Approximate values from a learned model for real and hypothetical materials (not calculations)

Q: What does ML-r2SCAN+U give for KCoO2 (space group R-3m)?
A: The predicted least direct gap slope with log volume is -1.64 eV.

Task: estimate the ML-r2SCAN result for monoclinic B2 Gd1 K3 O6 (space group P2_1/c).
Answer: predicted least direct gap slope with log volume -5.32 eV